Machine-learning estimates, not calculations

- m-HfO2, silicon substituting for oxygen beside fluorine substituting for oxygen: ML-estimated HSE06 binding energy with pair and constituents neutral 2.76 eV
- bixbyite In2O3, gallium substituting for indium next to yttrium at an indium site: ML-HSE06 binding energy (attraction positive) for Ga_In(0) + Y_In(0) → Ga_In–Y_In(0) 0.04 eV
- α-quartz SiO2, iodine in place of one oxygen atom next to phosphorus on the silicon site: surrogate HSE06 (remark: shallow levels aren't counted) thermodynamic +2/0 level above the valence band 3.94 eV
- θ-Al2O3, Mn_Al-Zn_Al complex: ML-estimated HSE06 binding energy (Fermi level at the conduction band's bottom) -0.53 eV